Surrogate-model predictions

We ran surrogate r²SCAN+rVV10 on Ti5Si3(10-10)/LaZn(100) and found that its work of separation is 3.06 J/m².

We ran surrogate r²SCAN+rVV10 on P4/mbm Nb3Si2(110) on Fm-3m VH2(110) and found that its work of separation is 3.28 J/m².

We ran surrogate r²SCAN+rVV10 on NbB(010)/NaMgAs(101) (remark: this method failed a lab check: work of separation) and found that its work of separation is 1.64 J/m².

We ran surrogate r²SCAN+rVV10 on ScSi(010)/YPt2(100) and found that its work of separation is 2.88 J/m².

When I4/mmm MoSi2(001) on C2/c LuNbO4(010) is calculated with surrogate r²SCAN+rVV10 (remark: this method failed a lab check: work of separation), the work of separation is 1.11 J/m².

We ran surrogate r²SCAN+rVV10 on Y3Ge5(001)/FePt(101) and found that its work of separation is 2.54 J/m².

We ran surrogate r²SCAN+rVV10 on ScB2(11-20)/BaWO4(101) (remark: this method failed a lab check: work of separation) and found that its work of separation is 1.05 J/m².

When Im-3m Li(110) on Pnma ScAlO3(100) is calculated with surrogate r²SCAN+rVV10 (remark: this method failed a lab check: work of separation), the work of separation is 1.75 J/m².